{"compound": "Y4HfRh5", "space_group": "P4/mmm", "method": "ML-DFT-r2SCAN", "Drude plasma energy (maximum over directions) [eV]": 4.5}
{"compound": "GaAs/Al0.4375Ga0.5625As heterostructure grown on AlAs0.625Sb0.375(001)", "method": "ML-HSE06 + spin-orbit coupling", "predicted band gap of GaAs [eV]": 0.7}
{"compound": "La6As5Cl", "space_group": "C2/m", "method": "ML-r2SCAN+rVV10", "optical absorption per unit volume of a small spherical particle in water between 700 and 1350 nm [μm²/μm³]": 9}
{"compound": "Ba3BiRhO6", "space_group": "R-3c", "system": "neutral bismuth vacancy, Bi-rich", "method": "ML-DFT-r2SCAN", "formation energy before geometry optimization [eV]": 5}
{"compound": "LuLaMg4Pt2", "space_group": "Amm2", "method": "ML-DFT-r2SCAN", "unscreened Drude plasma energy [eV]": 3.4}
{"compound": "AlSnTe2", "space_group": "I4/mcm", "method": "ML-r2SCAN+rVV10", "ρ0λ product [×10⁻¹⁶ Ω m²]": 29}
{"compound": "Ba4OPt2", "space_group": "I4/mmm", "method": "ML-r2SCAN+rVV10", "reflection dip wavelength λ_dip [nm]": 544}
{"compound": "Mg(SH)I", "space_group": "Pmn21", "method": "ML-r2SCAN + spin-orbit coupling", "magnitude of the conduction-band spin splitting [meV]": 0}
{"compound": "NiSi3", "space_group": "Pm-3m", "method": "ML-DFT-r2SCAN", "maximum atomic magnetic moment μ_max [Bohr magnetons]": 0.29}
{"compound": "PaSbNiO6", "space_group": "P-31c", "method": "ML-r2SCAN+U", "effective mass of electrons in the (001) plane [m_e]": 13}
{"compound": "Ca3Au4Al7", "space_group": "C2/m", "method": "ML-DFT-r2SCAN", "reflection dip wavelength λ_dip [nm]": 497}
{"compound": "Ta2Mo2C3", "space_group": "C2/m", "method": "ML-DFT-r2SCAN", "reflectance at 650 nm [%]": 55}
{"compound": "MoCo2Pt", "space_group": "I-4m2", "method": "ML-DFT-r2SCAN", "imaginary part of the relative permittivity at 633 nm": 36}
{"compound": "MnPt4CuGa2", "space_group": "P4/mmm", "method": "ML-DFT-r2SCAN", "predicted SOC-corrected band gap [eV]": 0.0}
{"compound": "Ag2CrGa3", "space_group": "Cmcm", "method": "ML-DFT-r2SCAN", "d ln M/d ln V": 0.9}
{"compound": "MgAl2SiN4", "space_group": "I-42m", "system": "nitrogen-site carbon", "method": "ML-DFT-HSE06", "remark": "further charges may be stable", "(0/-1) level's depth below the conduction band minimum [eV]": 2.1}